Machine-learning estimates, not calculations

## β-Ga2O3, Nb on Ga's site next to interstitial Fe
surrogate HSE06 results
remark: shallow levels aren't counted
transition level for +2/+1 relative to the VBM: 3.14 eV

## rutile SnO2, nearest-neighbor pair of an extra, interstitial iron atom and a Cr_i interstitial
ML-estimated HSE06 results
remark: shallow levels aren't counted
CBM-referenced depth of ε(+2/+1): 0.53 eV